Values estimated by a neural network for possibly hypothetical materials

Task: estimate the ML-r2SCAN+rVV10 result for I4/mmm Ba2SnO4(001) on Pm-3m BaSnO3(110), fit 4 (remark: this method failed a lab check).
Answer: work of separation (WoS) 0.58 J/m2

Q: What does ML-r2SCAN+rVV10 give for K₂PtS₂(011) grown on Y₂SiO₅(11-1) (remark: this method failed a lab check)?
A: The work of separation (WoS) is 0.79 J/m2.

Q: What does ML-r2SCAN+rVV10 give for Al(111) grown on TlErS₂(0001) (remark: this method failed a lab check)?
A: The work of separation (WoS) is 0.28 J/m2.

Task: estimate the ML-r2SCAN+rVV10 result for NdB₆(111) grown on MgB₄(100) (remark: this method failed a lab check).
Answer: work of separation (WoS) 1.29 J/m2

Q: What does ML-r2SCAN+rVV10 give for MoO₃(100) grown on As₂Te₃(100) (remark: this method failed a lab check)?
A: The work of separation (WoS) is 0.24 J/m2.

Q: What does ML-r2SCAN+rVV10 give for Pbcn Mo2C(101) on Cmcm ZrSi2(021) (remark: this method failed a lab check)?
A: The work of separation (WoS) is 3.72 J/m2.

Q: What does ML-r2SCAN+rVV10 give for SrSn(010) grown on HfSi(001) (remark: this method failed a lab check)?
A: The work of separation (WoS) is 1.28 J/m2.

Task: estimate the ML-r2SCAN+rVV10 result for V₂AlC(0001) grown on MgAs₄(100) (remark: this method failed a lab check).
Answer: work of separation (WoS) 2.74 J/m2

Task: estimate the ML-r2SCAN+rVV10 result for La₂SiO₅(010) grown on LiOH(001) (remark: this method failed a lab check).
Answer: work of separation (WoS) 0.57 J/m2

Q: What does ML-r2SCAN+rVV10 give for SrS(100) grown on hexagonal MoS₂(0001), coincidence cell 2 (remark: this method failed a lab check)?
A: The work of separation (WoS) is 0.35 J/m2.

Q: What does ML-r2SCAN+rVV10 give for Sn(101) grown on Cs₂HgO₂(110) (remark: this method failed a lab check)?
A: The work of separation (WoS) is 0.54 J/m2.

Task: estimate the ML-r2SCAN+rVV10 result for GeSb₂Te₄(0001) grown on V₂MoO₈(010) (remark: this method failed a lab check).
Answer: work of separation (WoS) 0.40 J/m2